Rough figures, taken from calculations and perturbed at random.

Using approximate r2SCAN with HSE06 band edges, we find that the Schottky barrier Φ$_{n}$ for a LaRh$_{2}$/4H-SiC(0001) stack (remark: this method failed its lab check) is about 1.29 eV.
According to approximate hybrid DFT (HSE06), the VBM of Si relative to Si$_{0.75}$Ge$_{0.25}$ for the interface of Si on Si0.75Ge0.25(001) (remark: the alloy is an ordered stand-in) equals about -0.04 eV.
The approximate DFT (r2SCAN) functional places the complex binding energy ($\mathrm{Hf_{Zr}}^{0}$ + $\mathrm{Si_{Zr}}^{+}$ → ($\mathrm{Hf_{Zr}}$–$\mathrm{Si_{Zr}}$)$^{+}$, isolated defects minus complex) for the ($\mathrm{Hf_{Zr}}$ + $\mathrm{Si_{Zr}}$) complex in monoclinic ZrO$_{2}$ (P2$_{1}$/c) at 0.3 eV.
Evaluating the triple donor level (3+/2+) below E$_{c}$ for the ($\mathrm{F_{C}}$ + $\mathrm{V_{C}}$) complex in 4H-SiC with approximate hybrid DFT (HSE06) gives about 2.21 eV.
The approximate hybrid DFT (HSE06) value of the metastable triple donor level (3+/2+) below E$_{c}$ for P on N's site next to interstitial N in wurtzite GaN (P63mc) (remark: P_N–N_i(+3) has rearranged away from the named sites) is about 1.73 eV.
